Surrogate-model predictions

crystal	space group	case	theory	remark	result
hexagonal La2O3	P-3m1	substitutional boron on the lanthanum sublattice paired with a Te_O substitution	ML-predicted HSE06	shallow levels aren't counted	transition level below conduction band (+4/+2) 3.88 eV
SiGe, ordered as zinc blende (the real alloy is random)	-	Ga_Ge substitution next to substitutional Ni on the Si sublattice	ML-estimated HSE06	shallow levels aren't counted	distance of the -1/-2 level below the conduction band 0.19 eV
monoclinic ZrO2	-	Cl on O's site next to P on Zr's site	ML-HSE06	shallow levels aren't counted	+2/0 thermodynamic level below the CBM 1.21 eV
bixbyite In2O3	-	nearest-neighbor pair of a Ni_i interstitial and a Cu interstitial	ML-HSE06	shallow levels aren't counted	transition level below conduction band (+4/+3) 1.86 eV
monoclinic HfO2	P21/c	nearest-neighbor pair of an extra, interstitial copper atom and a chromium interstitial	estimated HSE06	shallow levels aren't counted	+1/0 level below the conduction band minimum 1.16 eV
4H-SiC	-	complex of chromium on the carbon site and germanium at a silicon site	estimated HSE06	shallow levels aren't counted	E_C − ε(+1/0) 1.56 eV
zinc-blende GaAs	-	arsenic atom occupying a gallium site paired with beryllium substituting for gallium	surrogate HSE06	shallow levels aren't counted	energy of the +1/0 transition below the conduction band bottom 0.64 eV
HfZrO4	Pc	nearest-neighbor pair of strontium replacing a hafnium atom and substitutional boron on the zirconium sublattice, an ordered alloy	estimated HSE06	shallow levels aren't counted	CBM-referenced depth of ε(0/-1) 4.52 eV
C	Fd-3m	first-neighbour pair formed by a single As atom replacing C and W substituting for C	ML-predicted HSE06	shallow levels aren't counted	+1/0 level below the conduction band minimum 2.29 eV
quartz (SiO2)	P3221	Li_Si-Cu_i complex	ML-HSE06	shallow levels aren't counted	energy of the +1/0 transition below the conduction band bottom 5.72 eV
diamond cubic Si	Fd-3m	first-neighbour pair formed by the Pd-on-Si substitution and Ge on the Si sublattice	ML-HSE06	shallow levels aren't counted	+2/+1 level below the conduction band minimum 1.12 eV
zinc-blende ZnSe	-	Ca_Zn substitution paired with Nb replacing a Zn atom	ML-predicted HSE06	shallow levels aren't counted	distance of the 0/-1 level below the conduction band 0.04 eV
zinc-blende InP	-	Sr on the In site paired with a V_In vacancy	ML-predicted HSE06	shallow levels aren't counted	CBM-referenced depth of ε(-1/-2) 0.29 eV
rutile GeO2	P42/mnm	Ga at a site normally held by Ge in the first coordination shell of the C-on-Ge substitution	surrogate HSE06	shallow levels aren't counted	E_C − ε(0/-1) 2.97 eV
wurtzite GaN	-	one Al atom in place of a host Ga atom next to an interstitial Fe atom	estimated HSE06	shallow levels aren't counted	+1/0 transition level relative to the CBM (downward) 0.55 eV
hafnon, HfSiO4	-	Sn substituting for Si immediately neighbouring the Mn_Si substitutional defect	ML-predicted HSE06	shallow levels aren't counted	+2/+1 transition level relative to the CBM (downward) 6.55 eV